# Values estimated by a neural network for real and hypothetical materials (not calculations)

We ran ML-DFT-r2SCAN on the (11-20) surface of PbSnTeSe in R3m (from the bulk band edges) and found that its ionization energy is 4.3 eV.

When the (001) surface of Ca2PtHfO6 in P21/c (from the bulk band edges) is calculated with ML-DFT-r2SCAN, the ionization energy is 4.4 eV.

When the (010) surface of YInS3 in Cmc21 (from the bulk band edges) is calculated with ML-r2SCAN+rVV10, the ionization energy is 6.8 eV.

When the (01-12) facet of Ba<sub>3</sub>ScRhO<sub>6</sub> (barium scandium rhodium oxide) in #167 (from the bulk band edges) is calculated with ML-DFT-r2SCAN, the ionization energy is 3.0 eV.

When the (10-10) facet of calcium dihydride (CaH<sub>2</sub>) in #164 (from the bulk band edges) is calculated with ML-DFT-HSE06, the ionization energy is 3.9 eV.

When ZnCrP<sub>2</sub>O<sub>7</sub>(001) surface in #2 (from the bulk band edges) is calculated with ML-r2SCAN+U, the ionization energy is 5.5 eV.

When WSi<sub>2</sub>O<sub>6</sub>(11-1) surface in #15 (from the bulk band edges) is calculated with ML-DFT-HSE06, the ionization energy is 6.5 eV.

When the (110) facet of RbNa<sub>2</sub>P (rubidium sodium phosphide) in #225 (from the bulk band edges) is calculated with ML-DFT-r2SCAN, the ionization energy is 2.6 eV.